Estimated by a model fitted to DFT

Crystal  Functional  Remark  Result
P-6m2 TaN(10-10) on Cmcm LaRh(010)  ML-predicted r2SCAN+rVV10  -  work of separation per unit area 1.96 J/m^2
rhombohedral Bi4Se3(0001) covered by cubic YRh2(110)  ML-predicted r2SCAN+rVV10  -  work of separation per unit area 1.99 J/m^2
orthorhombic LaRh(001) covered by hexagonal WC(10-11)  ML-predicted r2SCAN+rVV10  -  work of separation per unit area 3.1 J/m^2
hexagonal YSF(10-10) covered by cubic ScAl3(110)  ML-predicted r2SCAN+rVV10  this method failed a lab check: work of separation  work of separation per unit area 1.2 J/m^2
orthorhombic Pd7Se4(010) covered by cubic CuAu3(100)  ML-predicted r2SCAN+rVV10  -  work of separation per unit area 2.49 J/m^2
orthorhombic AuSn4(110) covered by tetragonal TiAlN2(001) [rock salt (100)]  ML-predicted r2SCAN+rVV10  -  work of separation per unit area 1.33 J/m^2
cubic Nb3Sn(110) covered by cubic Ti3InN(111)  ML-predicted r2SCAN+rVV10  -  work of separation per unit area 3.71 J/m^2
P6/mmm ScB2(0001) on Fdd2 PdF4(100)  ML-predicted r2SCAN+rVV10  this method failed a lab check: work of separation  work of separation per unit area 9.23 J/m^2
I4/m Zr5Te4(110) on Im-3m Mo(111)  ML-predicted r2SCAN+rVV10  -  work of separation per unit area 2.05 J/m^2
Im-3m Li(110) on Pm-3m HoHg(110)  ML-predicted r2SCAN+rVV10  -  work of separation per unit area 1.52 J/m^2
P213 PdGa(100) on Fm-3m Rb2TeCl6(110)  ML-predicted r2SCAN+rVV10  this method failed a lab check: work of separation  work of separation per unit area 0.33 J/m^2
Pm-3m CuAu3(110) on Pm-3m Ti3InN(100)  ML-predicted r2SCAN+rVV10  -  work of separation per unit area 3.12 J/m^2
interface between Bi(0001) and MoO2(010) (tugarinovite structure)  ML-predicted r2SCAN+rVV10  this method has passed no lab check, and failed one on pairs that react  interface separation energy 0.44 J/m^2
cubic Ag2O(100) covered by tetragonal CuAl2(101)  ML-predicted r2SCAN+rVV10  this method failed a lab check: work of separation  work of separation per unit area 3.33 J/m^2
R-3c LaAlO3(11-20) on F-43m SiC(110)  ML-predicted r2SCAN+rVV10  -  work of separation per unit area 3.3 J/m^2
tetragonal SnF4(001) covered by orthorhombic SrBi2Ta2O9(100)  ML-predicted r2SCAN+rVV10  -  work of separation per unit area 0.36 J/m^2
cubic SnTe(100) covered by cubic ZrRu(100)  ML-predicted r2SCAN+rVV10  this method failed a lab check: work of separation  work of separation per unit area 3.24 J/m^2
monoclinic Y2GeO5(110) covered by tetragonal MoSi2(001)  ML-predicted r2SCAN+rVV10  this method failed a lab check: work of separation  work of separation per unit area 1.72 J/m^2
Im-3m Mo(110) on P31c Si3N4(10-10)  ML-predicted r2SCAN+rVV10  this method failed a lab check: work of separation  work of separation per unit area 3.68 J/m^2
cubic Au(111) covered by orthorhombic TiGe2(111)  ML-predicted r2SCAN+rVV10  -  work of separation per unit area 1.87 J/m^2
cubic Au(100) covered by orthorhombic Pd7Se4(100)  ML-predicted r2SCAN+rVV10  -  work of separation per unit area 2.14 J/m^2
tetragonal SnF4(001) covered by tetragonal CdSnP2(100)  ML-predicted r2SCAN+rVV10  -  work of separation per unit area 0.38 J/m^2
interface between Al3Sc(111) and C(0001) (graphite structure)  ML-predicted r2SCAN+rVV10  this method failed its lab check  interface separation energy 0.29 J/m^2
Pm-3m TiRu(110) on I4/mcm CuAl2(211)  ML-predicted r2SCAN+rVV10  -  work of separation per unit area 3.85 J/m^2